{"formula": "ZrTiAs2 (10-12) surface", "sg": "P-6m2, no. 187", "xc": "ML-RPBE", "adsorption energy of CO calculated with the RPBE functional [eV]": -1.42}
{"formula": "BaNiRuSi2", "sg": "I-4m2", "xc": "ML-r²SCAN", "shear modulus G [GPa]": 50}
{"formula": "interface between PtGe2 and Si(100), with interfacial Cl", "xc": "ML-r²SCAN with HSE06 band edges", "remark": "this method failed a lab check", "n-type barrier height [eV]": 0.65}
{"formula": "Ge/Si1−xGex (x = 0.71875) heterojunction, strained to InAs (110)", "xc": "ML-HSE06+SOC", "remark": "this method failed a lab check", "valence band offset Ev(Ge) − Ev(Si0.28125Ge0.71875) [eV]": 0.13}
{"formula": "Y7UTi4O16 (01-18) surface", "sg": "R-3m, no. 166", "xc": "ML-r²SCAN", "E_vac − E_VBM [eV]": 2.52}
{"formula": "Y2Pt9Zn", "sg": "P4/mmm, no. 123", "xc": "ML-r²SCAN, quasi-harmonic to first order", "r2SCAN-calculated average linear thermal expansivity at room temperature [ppm/K]": 10.4}
{"formula": "BiSb24P7S48", "sg": "Cm, no. 8", "xc": "ML-r²SCAN+D4", "shear modulus G [GPa]": 12.7}
{"formula": "TiMoCr2", "sg": "Fm-3m", "xc": "ML-r²SCAN", "ħω_p [eV]": 5.57}
{"formula": "amorphous Pb62Pd25Y13 oxide", "xc": "ML-r²SCAN+rVV10", "remark": "a learned potential made the glass", "Young's modulus of elasticity [GPa]": 39.2}
{"formula": "SiO2/HfO2 (amorphous, oxide dipole layer with Po/Ti = 50/50)", "xc": "ML-r²SCAN", "remark": "a learned potential made the glass; this method failed a lab check; the HfO2 is largely crystalline", "threshold voltage shift ΔVth [V]": -0.741}
{"formula": "a-Ta0.74Si0.17Al0.09O2.325", "xc": "ML-r²SCAN+rVV10", "remark": "a learned potential made the glass", "Young's modulus of elasticity [GPa]": 85}
{"formula": "ZrRu(110) [Pm-3m]/La2Hf2O7(110) [Fd-3m]", "xc": "ML-r²SCAN+rVV10 with HSE06 band edges", "remark": "this method failed a lab check", "n-type barrier height [eV]": 1.87}
{"formula": "amorphous Ga0.9Al0.1O1.5 on Si", "xc": "ML-r²SCAN with hybrid band edges", "remark": "a learned potential made the glass; this method failed a lab check", "conduction band offset Ec(Ga0.9Al0.1O1.5) − Ec(Si) [eV]": -0.45}
{"formula": "RbPbPO4", "sg": "P21/m", "case": "temperature: 300", "xc": "ML-r²SCAN", "isotopically pure average lattice thermal conductivity at room temperature (r2SCAN, BTE) [W/m·K]": 0.73}
{"formula": "Tl2HfZnO6", "sg": "C2, no. 5", "xc": "ML-r²SCAN+U", "hole eff. mass [m₀]": 2.22}
{"formula": "a-HfLuOxNy (Hf:Lu = 55:45, O:N = 59:41)", "xc": "ML-r²SCAN", "remark": "a learned potential made the glass", "zero-frequency dielectric constant": 20.9}